crystal; theory; remark; E_form [eV/atom]
glassy Ge11Si8Se81; ML-r²SCAN+D3; a learned potential made the glass; -0.13
glassy 66.7SiO2–21.2Ta2O5–12.1TiO2 (mol%); ML-r2SCAN; a learned potential made the glass; -2.93
glassy Si16Ge8Ga6Te70; ML-r²SCAN+D3; a learned potential made the glass; 0.00
glassy Ge0.84In0.16O1.752N0.112; ML-r2SCAN; a learned potential made the glass; -1.99
glassy 43.4SrO–42.3SiO2–14.3Al2O3 (mol%); ML-r2SCAN; a learned potential made the glass; -3.17
amorphous Ge27Te42Se31; ML-r²SCAN+D3; a learned potential made the glass; -0.04
amorphous Al54As46 oxynitride with 12% N; ML-r2SCAN; a learned potential made the glass; -2.38
glassy Ge37Sb22As7Te34; ML-r²SCAN+D3; a learned potential made the glass; 0.06
amorphous Si16Se64Te20; ML-r²SCAN+D3; a learned potential made the glass; -0.14
glassy Si13Ge20Te67; ML-r²SCAN+D3; a learned potential made the glass; 0.06
glassy Si0.77La0.23O1.442N0.295; ML-r2SCAN; a learned potential made the glass; -2.74
glassy Si0.6Al0.25Y0.15O1.617N0.122; ML-r2SCAN; a learned potential made the glass; -2.94
glassy As29Sb24Ge8Se39; ML-r²SCAN+D3; a learned potential made the glass; -0.04
glassy La0.62Si0.38O0.845N0.563; ML-r2SCAN; a learned potential made the glass; -2.59
amorphous As25S10Te65; ML-r²SCAN+D3; a learned potential made the glass; 0.10
amorphous As21Te79; ML-r²SCAN+D3; a learned potential made the glass; 0.12
glassy Si0.92La0.08OxNy (N/(N+O) = 0.08); ML-r2SCAN; a learned potential made the glass; -2.79
glassy Si0.5Ta0.25La0.25O1.217N0.522; ML-r2SCAN; a learned potential made the glass; -2.53
glassy 98SiO2–2Sc2O3 (mol%); ML-r2SCAN; a learned potential made the glass; -2.94
glassy La0.6Si0.4O1.504N0.131; ML-r2SCAN; a learned potential made the glass; -3.28
glassy Ge31As31Te23Se15; ML-r²SCAN+D3; a learned potential made the glass; 0.04
glassy Si0.77Ta0.23O1.102N0.675; ML-r2SCAN; a learned potential made the glass; -2.09
glassy Ge45Si27Se28; ML-r²SCAN+D3; a learned potential made the glass; -0.11
glassy Si17Sb8S75; ML-r²SCAN+D3; a learned potential made the glass; -0.33